Rb3NaAs2S6 in C2/m by ML-r²SCAN + spin-orbit coupling -> CB spin splitting 0.0 meV
Ba2LaSbO6 in C2/m by ML-r²SCAN + spin-orbit coupling -> CB spin splitting 0.0 meV
boron trioxide (B2O3) in I2_13 by ML-r²SCAN + spin-orbit coupling -> CB spin splitting 0.0 meV
CdGa2SnP4 in I-42m by ML-r²SCAN + spin-orbit coupling -> CB spin splitting 0.0 meV